compound; space group; system; theory; ω at 90% κph accumulation [cm-1]
orthorhombic CaMnOS; #36; at a temperature of 300 K; ML-DFT-r2SCAN; 167
monoclinic SrMnGeO5; #12; at a temperature of 300 K; ML-r2SCAN+U; 283
Sr8Zn3Cu9O16F8; P-1; at 300 K; ML-DFT-r2SCAN; 274
monoclinic Y2Sb4S9; #11; at a temperature of 300 K; ML-r2SCAN+rVV10; 113
trigonal CsAg3S2; #164; at a temperature of 300 K; ML-r2SCAN+rVV10; 74
monoclinic As2S5; #12; at a temperature of 300 K; ML-r2SCAN+rVV10; 177
orthorhombic MgMnSiO4; #62; at a temperature of 300 K; ML-r2SCAN+U; 204
Ba2MgGeTeS; P-1; at 300 K; ML-DFT-r2SCAN; 89
rhombohedral Ca3InRhO6; #167; at a temperature of 300 K; ML-DFT-r2SCAN; 230
HfNCl; Pmmn; at 300 K; ML-r2SCAN+rVV10; 333
monoclinic Li2CoCrO4; #10; at a temperature of 300 K; ML-r2SCAN+U; 333
monoclinic Ca4Te2MoWO16; #8; at a temperature of 300 K; ML-DFT-r2SCAN; 162
In2TaO5; P1; at 300 K; ML-DFT-r2SCAN; 159
monoclinic LaPC2; #15; at a temperature of 300 K; ML-DFT-r2SCAN; 157
cubic ordered CdTe0.25S0.75; #215; at a temperature of 300 K; ML-r2SCAN+rVV10; 70
monoclinic YBiSb2O8; #13; at a temperature of 300 K; ML-DFT-r2SCAN; 224
trigonal SmCrTeS6; #163; at a temperature of 300 K; ML-r2SCAN+U; 129
orthorhombic KCuZrSe3; #63; at a temperature of 300 K; ML-r2SCAN+rVV10; 139
hexagonal Ca2Pt3O8; #186; at a temperature of 300 K; ML-r2SCAN+U; 146
orthorhombic YC3N5; #19; at a temperature of 300 K; ML-DFT-r2SCAN; 162
tetragonal MgCdGe2As4; #82; at a temperature of 300 K; ML-DFT-r2SCAN; 90
rhombohedral Sc3Mn6S4O8; #155; at a temperature of 300 K; ML-r2SCAN+U; 192
orthorhombic NiZnSiO4; #62; at a temperature of 300 K; ML-r2SCAN+U; 175
orthorhombic Y4ReSi2O9F6; #63; at a temperature of 300 K; ML-DFT-r2SCAN; 188
BaLi2GeSe2S2; C2; at 300 K; ML-r2SCAN+rVV10; 100
trigonal Ga2UO6; #162; at a temperature of 300 K; ML-r2SCAN+U; 252
triclinic CrCo(AsO4)2F2; #2; at a temperature of 300 K; ML-r2SCAN+U; 222
Dy2OS2; P21/c; at 300 K; ML-DFT-r2SCAN; 128
monoclinic KAgSrCl4; #11; at a temperature of 300 K; ML-r2SCAN+rVV10; 118
Sr2BeSbP; P21/m; at 300 K; ML-r2SCAN+rVV10; 117
rhombohedral LiMoAsS; #160; at a temperature of 300 K; ML-DFT-r2SCAN; 167
monoclinic Y4MgZn3Cu4Te12; #8; at a temperature of 300 K; ML-r2SCAN+rVV10; 67